Mo2NiO6 (space group P42/mnm) by ML-HSE06 -> formation energy -1.8 eV per atom
ZrScS3 (space group P21/m) by ML-r²SCAN+rVV10 -> formation energy -2.0 eV per atom
NbMn2Ti3Te4Se4 (space group Fdd2) by ML-HSE06 -> formation energy -1.0 eV per atom
NbBaRbO4 (space group Pmmm) by ML-r²SCAN+rVV10 -> formation energy -2.9 eV per atom